At the ML-HSE06 level, amorphous As$_{11}$Ga$_{31}$Se$_{58}$ (remark: a learned potential made the glass) shows an estimated gap without tail states of 2.38 eV.
At the ML-r2SCAN+rVV10 level, AgTl$_2$RbAsCl$_8$ in P1 shows a formation enthalpy of -1.12 eV per atom.
According to ML-optB86b-vdW, Er3TlBr4O16 in Pcca (remark: 4f levels left out) has an estimated electronic band gap of 2.50 eV.
At the ML-r²SCAN level, a neutral vacancy on the nitrogen sublattice in rhombohedral AgHf$_{4}$N$_{3}$ in R$\bar{3}$m, rhombohedral (N-rich) shows a formation energy of 3.64 eV.